Q: What does ML-r2SCAN+rVV10 shifted to the HSE06 gap give for C6H16Br2GeP2 in C2/c?
A: The predicted absorption edge offset above E_g is 0.07 eV.

Task: estimate the ML-HSE result for La3CuSnI7 in P63.
Answer: optical refractive index 2.5

Task: estimate the ML-r2SCAN+rVV10 and r2SCAN result for AgZnInS3 in Cm.
Answer: frequency of the strongest IR mode 273 cm-1

Task: estimate the ML-r²SCAN result for ScRhIrZn in P3m1.
Answer: cell volume per atom 15 A^3/atom

Q: What does ML-r²SCAN give for Ho2GeAl in Amm2?
A: The optical reflectivity R at 650 nm is 41 %.

Task: estimate the ML-r²SCAN result for Hf8V35Pd5 in P4/ncc.
Answer: largest principal plasma frequency 2.5 eV

Task: estimate the ML-r2SCAN+U+rVV10 result for KCeCu2Cl8 in P-1.
Answer: Θ_D from the first moment of the phonon DOS 288 K

Q: What does ML-r2SCAN+rVV10 with HSE06 band edges give for Pm-3m YAg(110) on P42/mnm GeO2(100), fit 2 (remark: this method failed a lab check)?
A: The hole barrier height is 3.9 eV.

Task: estimate the ML-r²SCAN result for ZnScRhS4 in Imma.
Answer: hole polaron binding energy 27 meV

Q: What does ML-r²SCAN give for KYCr2O8 in I-4m2?
A: The m_h* along c is 10 m_0.

Q: What does ML-r²SCAN give for YCu4Ga8 in I4/mmm?
A: The lowest bulk plasmon energy is 15 eV.

Task: estimate the ML-r²SCAN result for V4W4Cr in I4/mmm.
Answer: plasmonic figure of merit −ε′/ε″ at 633 nm 0.0